Estimates, from a fitted model

# ML-estimated volume per atom [Å³/atom]; ML-estimated Debye temperature θ_D [K]; ML-estimated elastic modulus E [gigapascals]
TbInCo: 20.5, 265, 108
HfH10C4SO2: 10.19, 269, 22.7
LaGa2Au3: 19.79, 202, 87
Lu9Tl3Si5: 22.5, 248, 124
Cs4Hg4Ge5Se16: 31.1, 138, 26.6
Te4P2SO2F12: 18.41, 170, 17.5
K7Nb8Fe7O34: 14.53, 401, 95
MoW2O6: 10.98, 483, 271
Dy15Ga19: 22.5, 295, 119
SrGd2BeO5: 12.49, 432, 186
RbPrGeSe4: 30.3, 172, 31.5
TiAg6SeO8: 14.15, 243, 57
Ba6Al5O15: 15.49, 386, 119
Ni2Pd3O: 12.35, 293, 150
RbEuV4Se12: 25.0, 170, 32.9
TbAg9S6: 20.1, 174, 44.0
Dy4CuGa12: 18.59, 328, 134
FeV2O3.75S0.25: 11.03, 476, 142
Cs2LiBiMo3O12: 17.51, 233, 43.7
PrCPt3: 15.98, 228, 158
NaDy(CO3)2: 11.67, 424, 85
LaAgSb4O12: 13.29, 417, 160
Zr5CdH4S2N3: 12.84, 428, 174
Fe2Hg3Br8: 28.9, 115, 20.0